Surrogate-model predictions for possibly hypothetical materials (not first-principles results)

AgAsO$_3$ (space group P4$_1$2$_1$2); ML-r2SCAN meta-GGA; bulk modulus 89 GPa
NiPd$_4$Pt (space group C2/m); ML-r2SCAN meta-GGA; bulk modulus 194 GPa
Ca3Si2P4 (space group P21/c); ML-r2SCAN+rVV10; bulk modulus 65 GPa
Hf2Ti3GeO12 (space group Pc); ML-r2SCAN meta-GGA; bulk modulus 205 GPa
C$_{13}$H$_{11}$BrN$_2$O (space group P$\bar{1}$); ML-r2SCAN+rVV10; bulk modulus 12.8 GPa
Bi$_{31}$PbAs$_{16}$TeS$_{31}$ (space group Pm); ML-r2SCAN+rVV10; bulk modulus 39.0 GPa
Ba$_3$SrI$_3$ClF$_4$ (space group Cm); ML-r2SCAN+rVV10; bulk modulus 32.5 GPa
SrGeS$_2$ (space group Pmc2$_1$); ML-r2SCAN meta-GGA; bulk modulus 44.6 GPa
Ti$_{15}$V$_5$Pd$_{12}$ (space group Pna2$_1$); ML-r2SCAN meta-GGA; bulk modulus 150 GPa
Gd$_5$Au$_3$ (space group P6$_3$/mcm); ML-DFT (PBEsol); bulk modulus 67 GPa
LaRuAuGa2 (space group P4/nmm); ML-r2SCAN meta-GGA; bulk modulus 111 GPa
VIn$_2$As$_2$ (space group P$\bar{3}$m1); ML-r2SCAN meta-GGA; bulk modulus 56 GPa